Learned estimates of DFT results for possibly hypothetical materials:

Calculations on the AuAl₂/Ge(111) interface with ML-r2SCAN meta-GGA yield a γ_int of 0.79 J/m^2.
With ML-r2SCAN meta-GGA, we obtain for TiZn2 on ZnTe(110) a γ_int of 0.89 J/m^2.
Calculations on TiB on Si(111) with ML-r2SCAN meta-GGA yield a γ_int of 1.19 J/m^2.
Calculations on the ScCu/AlN(10-10) interface with ML-r2SCAN meta-GGA yield a γ_int of 0.85 J/m^2.